# A fitted model's guesses for real and hypothetical materials (not first-principles results)

1. orthorhombic V2MoO8 (010)/orthorhombic AgCd2GaS4 (110) heterointerface: ML-r2SCAN+rVV10 with HSE06 band edges valence band offset ΔE_v (positive if lower in AgCd2GaS4) -1.4 eV
2. orthorhombic Ca3Ti2O7 (100)/orthorhombic Cs2S (001) heterointerface: ML-r2SCAN+rVV10 with HSE06 band edges valence band offset ΔE_v (positive if lower in Cs2S) -1.3 eV
3. rhombohedral NaNO3 (10-14)/cubic Mg2Si (110) heterointerface: ML-r2SCAN+rVV10 with HSE06 band edges valence band offset ΔE_v (positive if lower in Mg2Si) -4.6 eV
4. cubic In2O3 (110)/orthorhombic Ge2ON2 (110) heterointerface: ML-r2SCAN+rVV10 with HSE06 band edges valence band offset ΔE_v (positive if lower in Ge2ON2) -0.3 eV
5. monoclinic LuNbO4 (010)/cubic BaSnO3 (110) heterointerface, lattice match 4: ML-r2SCAN+rVV10 with HSE06 band edges valence band offset ΔE_v (positive if lower in BaSnO3) -0.2 eV
6. Fd-3m C(110) on P-4m2 InGaP2(100) [zincblende (110)]: ML-r2SCAN+rVV10 with HSE06 band edges valence band offset ΔE_v (positive if lower in InGaP2) 0.0 eV
7. cubic Mg2Si (111)/cubic Y2O3 (110) heterointerface: ML-r2SCAN+rVV10 with HSE06 band edges valence band offset ΔE_v (positive if lower in Y2O3) 4.2 eV
8. F-43m CdTe(110) on P-4m2 AlGaAs2(100) [zincblende (110)]: ML-r2SCAN+rVV10 with HSE06 band edges valence band offset ΔE_v (positive if lower in AlGaAs2) -0.2 eV